Neural-network predictions for possibly hypothetical materials:

With ML-r²SCAN, we obtain for the magnesium scandium tantalum nitride Mg2ScTaN4 [P2/m, no. 10] an elastic modulus c13 of 76 GPa.
Calculations on LiAgSb2As4 [I-42d] with ML-r2SCAN+rVV10 yield an elastic modulus c13 of 39 GPa.
With ML-r²SCAN, we obtain for Al3Si3NiIr2 [P3121, no. 152] an elastic modulus c13 of 122 GPa.
With ML-r²SCAN, we obtain for CaZn3O4 [Cmmm] an elastic modulus c13 of 116 GPa.
With ML-r²SCAN, we obtain for intermetallic LaPdSn [P63/mmc, no. 194] an elastic modulus c13 of 52 GPa.
Calculations on intermetallic La4CoBi2 [I4/mmm, no. 139] with ML-r2SCAN+rVV10 yield an elastic modulus c13 of 30 GPa.
With ML-r²SCAN, we obtain for the yttrium rhenium boride YReB4 [Pbam, no. 55] an elastic modulus c13 of 112 GPa.
With ML-r²SCAN, we obtain for the lanthanum yttrium germanide La5YGe4 [P312, no. 149] an elastic modulus c13 of 33 GPa.